Estimates, from a fitted model

Columns: ML-estimated atomic volume Ω [Å³ per atom]; ML-estimated formation enthalpy [eV/atom]
Ge₂I₅N 38 -0.22
B₃ClO₈Si₂ 12.3 -2.75
CdH5C5Al2O5 11.7 -0.99
MnTa 14.3 -0.17
AgF₄KO₄V₂ 13.7 -2.40
Ca₂KO₁₅P₅ 13.8 -2.77
BaRhSi 26 -0.79
H₆K₂O₆Zr 10.9 -1.82